Properties predicted by machine learning for possibly hypothetical materials (not simulated directly):

According to ML-r2SCAN+U, triclinic Ca15FeTeW7O34 in #2 has a valence-band hole effective mass of 11.0 m₀.